Predictions of a model fitted to DFT

copper vanadium telluride (Cu3VTe4) (P-43m, no. 215), (110) facet, from the bulk band edges by ML-DFT (r2SCAN) -> ionization potential 4.40 eV
ZrGaAsSe6 (P21, no. 4) by ML-DFT (r2SCAN) (remark: without LO-TO splitting) -> top optical phonon 307 cm⁻¹
Bi12Sn18Ni3Sc10Hf2 (C2221, no. 20) by ML-DFT (r2SCAN) -> predicted band gap 0.00 eV
tetragonal ZnF2(110) with a cubic SrS(100) overlayer by ML-r2SCAN+rVV10 (remark: this method failed a lab check) -> work of separation 0.65 J/m²